Surrogate-model predictions

[ML-estimated r2SCAN+rVV10] MgS(100) deposited on Y₂Si₂O₇(110): work of separation = 0.79 J/m^2
[ML-estimated r2SCAN+rVV10] ZrC(100) deposited on Ru₂Si(001): work of separation = 3.07 J/m^2
[ML-estimated r2SCAN+rVV10] Nb₃Si₂(100) deposited on MgCu₂(100): work of separation = 3.68 J/m^2
[ML-estimated r2SCAN+rVV10] Ni₃Se₂(112̄0) deposited on LaLuO₃(100) (remark: this method failed a lab check: work of separation): work of separation = 1.75 J/m^2
[ML-estimated r2SCAN+rVV10] NiB(010) deposited on Nb₃B₄(101): work of separation = 3.71 J/m^2
[ML-estimated r2SCAN+rVV10] RuAl(100) deposited on Cu₃Sn(021): work of separation = 3.89 J/m^2
[ML-estimated r2SCAN+rVV10] NbPd₃(101) deposited on Mg₂Ge(111) (remark: this method failed a lab check: work of separation): work of separation = 2.53 J/m^2
[ML-estimated r2SCAN+rVV10] VRh₃(100) deposited on TaIr₃(100): work of separation = 7.12 J/m^2
[ML-estimated r2SCAN+rVV10] P6/mmm YSi2(10-10) on R-3m Ba2NF(0001) (remark: this method failed a lab check: work of separation): work of separation = 0.96 J/m^2
[ML-estimated r2SCAN+rVV10] Rh(001) in contact with Zr-ended CaZrO₃(010) (remark: this method failed a lab check: a work of adhesion's change between two substrates): work of separation = 1.79 J/m^2
[ML-estimated r2SCAN+rVV10] Pt(100) deposited on KErS₂(101̄4) (remark: this method failed a lab check: work of separation): work of separation = 1.74 J/m^2
[ML-estimated r2SCAN+rVV10] body-centered cubic W(111) deposited on Be(0001): work of separation = 4.15 J/m^2
[ML-estimated r2SCAN+rVV10] CoSi(110) deposited on YF₃(010) (remark: this method failed a lab check: work of separation): work of separation = 0.34 J/m^2
[ML-estimated r2SCAN+rVV10] PtSi(011) deposited on Pt₂Si(101): work of separation = 2.45 J/m^2
[ML-estimated r2SCAN+rVV10] LuRh₂(110) deposited on Dy₂O₃(110) (remark: this method failed a lab check: work of separation): work of separation = 1.91 J/m^2
[ML-estimated r2SCAN+rVV10] ThGe(100) deposited on Ti(0001): work of separation = 2.91 J/m^2
[ML-estimated r2SCAN+rVV10] Al(001) on SiO2(110) (rutile structure) (remark: this method failed a lab check: a work of adhesion's change between two substrates): work of separation = 0.95 J/m^2
[ML-estimated r2SCAN+rVV10] Ti₂AlN(0001) deposited on TaIr₃(110): work of separation = 5.97 J/m^2
[ML-estimated r2SCAN+rVV10] Ta₂GaC(0001) deposited on Ca₄P₂O(001) (remark: this method failed a lab check: work of separation): work of separation = 1.53 J/m^2
[ML-estimated r2SCAN+rVV10] tetragonal PbTiO₃(210) deposited on Bi₂O₂Te(103): work of separation = 1.2 J/m^2
[ML-estimated r2SCAN+rVV10] Au(110) deposited on LaInO₃(001) (remark: this method failed a lab check: work of separation): work of separation = 1.31 J/m^2
[ML-estimated r2SCAN+rVV10] DyH₂(111) deposited on BaSe₃(100) (remark: this method failed a lab check: work of separation): work of separation = 1.52 J/m^2
[ML-estimated r2SCAN+rVV10] monoclinic MoO₂(010) deposited on Be₂C(111) (remark: this method failed a lab check: work of separation): work of separation = 1.4 J/m^2
[ML-estimated r2SCAN+rVV10] NbAu₂(101̄1) deposited on AuZn(100): work of separation = 2.72 J/m^2
[ML-estimated r2SCAN+rVV10] YZn(110) deposited on Sr₃SiO₅(110) (remark: this method failed a lab check: work of separation): work of separation = 1.29 J/m^2
[ML-estimated r2SCAN+rVV10] Mg(101̄1) deposited on Er(0001): work of separation = 1.95 J/m^2
[ML-estimated r2SCAN+rVV10] ferroelectric orthorhombic HfO₂(210) deposited on Zr₃GeO₈(101): work of separation = 2.95 J/m^2
[ML-estimated r2SCAN+rVV10] Ta(100) deposited on t-HfO₂(001) (remark: this method failed a lab check: work of separation): work of separation = 2.38 J/m^2
[ML-estimated r2SCAN+rVV10] MnAs(101̄0) deposited on Sr₂ZnN₂(001) (remark: this method failed a lab check: work of separation): work of separation = 0.72 J/m^2
[ML-estimated r2SCAN+rVV10] Os(0001) deposited on PdGe(111): work of separation = 3.55 J/m^2
[ML-estimated r2SCAN+rVV10] SrN₂O₆(110) deposited on Rb₂Se(110): work of separation = 0.54 J/m^2
[ML-estimated r2SCAN+rVV10] Pd(001) in contact with ZnWO₄(010) (remark: this method failed a lab check: a work of adhesion's change between two substrates): work of separation = 0.96 J/m^2